Estimates for ideal, clean interfaces

tetragonal Ni3P(110) deposited on cubic Xe(100) by estimated r²SCAN+rVV10 (remark: this method failed a lab check: work of separation) -> work of separation 0.25 J/m²
hexagonal Pd2Si(11-21) deposited on orthorhombic BiNbO4(010) by estimated r²SCAN+rVV10 (remark: this method failed a lab check: work of separation) -> work of separation 0.92 J/m²
P63/mmc Hf(10-10) on P63/mmc SrIn2P2(0001) by estimated r²SCAN+rVV10 (remark: this method failed a lab check: work of separation) -> work of separation 2.68 J/m²
tetragonal Ni2B(101) deposited on orthorhombic CoB(001) by estimated r²SCAN+rVV10 -> work of separation 4.56 J/m²
F-43m BP(110) on Pnma BaCO3(001) by estimated r²SCAN+rVV10 -> work of separation 0.35 J/m²
rhombohedral B13C2(01-15) deposited on hexagonal Tc(0001) by estimated r²SCAN+rVV10 -> work of separation 4.4 J/m²
monoclinic Nb2Se(100) deposited on cubic ZnS(110) by estimated r²SCAN+rVV10 (remark: this method failed a lab check: work of separation) -> work of separation 0.97 J/m²
I41/amd MoB(001) on Fm-3m Rb2Se(110) by estimated r²SCAN+rVV10 (remark: this method failed a lab check: work of separation) -> work of separation 0.8 J/m²
hexagonal Hf5Si3(0001) deposited on cubic SrF2(111) by estimated r²SCAN+rVV10 (remark: this method failed a lab check: work of separation) -> work of separation 1.02 J/m²
hexagonal Tb(10-10) deposited on TaN(11-20) [P-6m2] by estimated r²SCAN+rVV10 -> work of separation 3.6 J/m²
R32 Ni3Se2(01-12) on Im-3m Nb(110) by estimated r²SCAN+rVV10 -> work of separation 2.98 J/m²
Fm-3m Ir(110) on Fd-3m PrPt2(100) by estimated r²SCAN+rVV10 -> work of separation 4.48 J/m²